Estimated by a model fitted to DFT

Ir(001) on KCl(110) (rock salt structure) by estimated r2SCAN+rVV10 (remark: this method failed a lab check: a work of adhesion's change between two substrates) → work of separation 0.7 J/m²
orthorhombic Nb2B3 (010)/cubic Li2Te (110) by estimated r2SCAN+rVV10 (remark: this method failed a lab check: work of separation) → work of separation 1.1 J/m²
cubic ScPt3 (110)/Cu3Au-type NbIr3 (100) by estimated r2SCAN+rVV10 → work of separation 5.1 J/m²
Pm-3m TiIr3(100) on R-3m KDyS2(10-11) by estimated r2SCAN+rVV10 (remark: this method failed a lab check: work of separation) → work of separation 1.6 J/m²
TaSi2 (10−11)/Al (111) interface by estimated r2SCAN+rVV10 (remark: this method has passed no lab check, and failed one on pairs that react) → work of separation 2.6 J/m²
cubic HgF2 (111)/tetragonal Ag2BaGeS4 (100) by estimated r2SCAN+rVV10 → work of separation 1.3 J/m²
delafossite PtCoO2 (01-12)/monoclinic TaAs2 (20-1) by estimated r2SCAN+rVV10 → work of separation 1.7 J/m²
tetragonal V3B2 (100)/Pu2C3-type Y2C3 (100) by estimated r2SCAN+rVV10 → work of separation 4.1 J/m²
tetragonal Li2CN2 (101)/tetragonal Ca4Sb2O (001) by estimated r2SCAN+rVV10 → work of separation 0.6 J/m²
tetragonal Nb4O5 (101)/orthorhombic TaNi3 (010) by estimated r2SCAN+rVV10 → work of separation 3.3 J/m²
cubic V3Si (100)/tetragonal Ba2ZrO4 (001) by estimated r2SCAN+rVV10 (remark: this method failed a lab check: work of separation) → work of separation 1.6 J/m²
orthorhombic RuGa2 (010)/monoclinic Zn2V2O7 (110) by estimated r2SCAN+rVV10 → work of separation 1 J/m²
B2 HoHg (111)/rhombohedral CaCO3 (0001) by estimated r2SCAN+rVV10 (remark: this method failed a lab check: work of separation) → work of separation 1.5 J/m²
Al-terminated Ti3AlC2 (0001)/Rh (001) interface by estimated r2SCAN+rVV10 (remark: this method has passed no lab check, and failed one on pairs that react) → work of separation 5.6 J/m²
trigonal BaSb2O6 (11-20)/orthorhombic ThSe2 (101) by estimated r2SCAN+rVV10 → work of separation 1.1 J/m²
α-Th (100)/monoclinic MgV2O6 (10-1) by estimated r2SCAN+rVV10 (remark: this method failed a lab check: work of separation) → work of separation 3.6 J/m²